Machine-learning estimates, not calculations

trigonal GaPO₄(101̄0) with a tetragonal Zr₉S₂(101) overlayer by estimated r²SCAN+rVV10 (remark: this method failed a lab check: work of separation) => work of separation 2.2 J/m²
L12 Ni₃Si(100) with a CaCu5-type YCo₅(101̄0) overlayer by estimated r²SCAN+rVV10 => work of separation 4.2 J/m²
stannite Ag₂ZnSnS₄(001) with a hexagonal VP(101̄0) overlayer by estimated r²SCAN+rVV10 (remark: this method failed a lab check: work of separation) => work of separation 0.7 J/m²
rock-salt LiF(100) with a hexagonal TaB₂(101̄1) overlayer by estimated r²SCAN+rVV10 (remark: this method failed a lab check: work of separation) => work of separation 0.6 J/m²
cubic LaSe(100) with a cubic TiW(100) [bcc (100)] overlayer by estimated r²SCAN+rVV10 => work of separation 1.8 J/m²
C15 ZrW₂(100) with a B2 ErMg(100) overlayer by estimated r²SCAN+rVV10 => work of separation 3.9 J/m²
trigonal Ti₂O(0001) with a trigonal NiTe₂(0001) overlayer by estimated r²SCAN+rVV10 => work of separation 2.7 J/m²
chalcopyrite CuAlTe₂(110) with an orthorhombic Fe₃Al₂Si₄(001) overlayer by estimated r²SCAN+rVV10 (remark: this method failed a lab check: work of separation) => work of separation 1.7 J/m²